ML-r2SCAN+rVV10 with HSE06 band edges gives a TaGe2(10-10) [P6222] contact on BP(110) [F-43m] (remark: this method failed a lab check) an electron barrier of 1.29 eV.
ML-r2SCAN+rVV10 with HSE06 band edges gives a Nb4O5(100) [P42/nmc] contact on KNbO3(100) [Amm2], coincidence cell 2 (remark: this method failed a lab check) an electron barrier of -0.05 eV.
ML-r2SCAN+rVV10 with HSE06 band edges predicts that a ZrW2(110) [Fd-3m] contact on CuAlSe2(110) [I-42d] (remark: this method failed a lab check) has an electron barrier of 0.88 eV.
ML-r2SCAN+rVV10 with HSE06 band edges predicts that a Nb2B3(010) [Cmcm] contact on BaMg2As2(0001) [P-3m1] (remark: this method failed a lab check) has an electron barrier of 0.16 eV.
ML-r2SCAN+rVV10 with HSE06 band edges predicts that a ZrB12(100) [Fm-3m] contact on InAs(111)A [F-43m] (remark: this method failed a lab check) has an electron barrier of -0.16 eV.
ML-r2SCAN+rVV10 with HSE06 band edges predicts that a Pd(100) [Fm-3m] contact on AlP(110) [F-43m] (remark: this method failed a lab check) has an electron barrier of 0.88 eV.
ML-r2SCAN+rVV10 with HSE06 band edges predicts that Fm-3m Al(111) on I-4 ZnIn2Se4(100) (remark: this method failed a lab check) has an electron barrier of 0.44 eV.
ML-r2SCAN+rVV10 with HSE06 band edges gives P-6m2 MoP(10-10) on R-3m GeSb2Te4(0001) (remark: this method failed a lab check) an electron barrier of 0.16 eV.
ML-r2SCAN+rVV10 with HSE06 band edges predicts that P63/mmc Lu(10-11) on Fm-3m K2O(100), fit 4 (remark: this method failed a lab check) has an electron barrier of 2.51 eV.
ML-r2SCAN+rVV10 with HSE06 band edges gives a Pt2Si(112) [I4/mmm] contact on CaCrO4(100) [I41/amd] (remark: this method failed a lab check) an electron barrier of 0.35 eV.
ML-r2SCAN+rVV10 with HSE06 band edges predicts that a Nb3Se4(10-10) [P63/m] contact on NaI(110) [Fm-3m], coincidence cell 4 (remark: this method failed a lab check) has an electron barrier of 1.47 eV.
ML-r2SCAN+rVV10 with HSE06 band edges gives C2/m TiO(20-1) on Cm ScAl3N4(010) [wurtzite (11-20)] (remark: this method failed a lab check) an electron barrier of 1.62 eV.
ML-r2SCAN+rVV10 with HSE06 band edges gives Fd-3m LiGa(110) on P4/nmm Ba2OTe(001) (remark: this method failed a lab check) an electron barrier of 0.72 eV.
ML-r2SCAN+rVV10 with HSE06 band edges predicts that an Ir(111) [Fm-3m] contact on RbI(100) [Fm-3m], coincidence cell 3 (remark: this method failed a lab check) has an electron barrier of 2.13 eV.
ML-r2SCAN+rVV10 with HSE06 band edges predicts that a WSi2(110) [I4/mmm] contact on GaPO4(10-10) [P3121] (remark: this method failed a lab check) has an electron barrier of 0.71 eV.
ML-r2SCAN+rVV10 with HSE06 band edges predicts that a NiSi(111) [Pnma] contact on ScAlO3(100) [Pnma] (remark: this method failed a lab check) has an electron barrier of 2.40 eV.
ML-r2SCAN+rVV10 with HSE06 band edges predicts that a Nb(111) [Im-3m] contact on PdP2O6(010) [Pmna] (remark: this method failed a lab check) has an electron barrier of 2.10 eV.
ML-r2SCAN+rVV10 with HSE06 band edges predicts that P4/mmm CoPt(001) on Pnma MoO3(100) (remark: this method failed a lab check) has an electron barrier of 0.22 eV.
ML-r2SCAN+rVV10 with HSE06 band edges gives a ZrB2(10-11) [P6/mmm] contact on AlGaAs2(100) [P-4m2] [zincblende (110)] (remark: this method failed a lab check) an electron barrier of 0.72 eV.
ML-r2SCAN+rVV10 with HSE06 band edges predicts that a TaB2(10-11) [P6/mmm] contact on InF3(0001) [R-3c] (remark: this method failed a lab check) has an electron barrier of 0.78 eV.
ML-r2SCAN+rVV10 with HSE06 band edges predicts that a Mo3B2(100) [P4/mbm] contact on CaO(100) [Fm-3m] (remark: this method failed a lab check) has an electron barrier of 1.65 eV.
ML-r2SCAN+rVV10 with HSE06 band edges gives a Pb(110) [Fm-3m] contact on BaTiO3(110) [P4mm] (remark: this method failed a lab check) an electron barrier of 0.09 eV.
ML-r2SCAN+rVV10 with HSE06 band edges gives a Co2MnSi(110) [Fm-3m] contact on BaSnO3(100) [Pm-3m] (remark: this method failed a lab check) an electron barrier of -0.32 eV.
ML-r2SCAN+rVV10 with HSE06 band edges gives a CoPt(100) [P4/mmm] contact on CdSe(110) [F-43m] (remark: this method failed a lab check) an electron barrier of -0.10 eV.
ML-r2SCAN+rVV10 with HSE06 band edges gives a ThRh3(100) [Pm-3m] contact on GaSe(0001) [P-6m2] (remark: this method failed a lab check) an electron barrier of 0.76 eV.
ML-r2SCAN+rVV10 with HSE06 band edges gives Pnnm PtGe2(010) on Pm-3m LaAlO3(100), fit 2 (remark: this method failed a lab check) an electron barrier of 1.19 eV.
ML-r2SCAN+rVV10 with HSE06 band edges predicts that a Mg(10-10) [P63/mmc] contact on NaTlO2(10-14) [R-3m] (remark: this method failed a lab check) has an electron barrier of -0.68 eV.
ML-r2SCAN+rVV10 with HSE06 band edges gives a TiN(100) [Fm-3m] contact on PbTiO3(100) [P4mm] (remark: this method failed a lab check) an electron barrier of 0.19 eV.
ML-r2SCAN+rVV10 with HSE06 band edges gives a NiAl(110) [Pm-3m] contact on Ba5Nb4O15(0001) [P-3m1] (remark: this method failed a lab check) an electron barrier of 0.37 eV.
ML-r2SCAN+rVV10 with HSE06 band edges gives a Co2MnAl(111) [Fm-3m] contact on ZrO2(100) [Pca21] (remark: this method failed a lab check) an electron barrier of 1.43 eV.
ML-r2SCAN+rVV10 with HSE06 band edges predicts that a WSi2(001) [I4/mmm] contact on CdZnTe2(100) [P-4m2] [zincblende (110)] (remark: this method failed a lab check) has an electron barrier of 0.64 eV.
ML-r2SCAN+rVV10 with HSE06 band edges predicts that a TiSi2(111) [Fddd] contact on SiO2(10-10) [P3221] (remark: this method failed a lab check) has an electron barrier of 3.37 eV.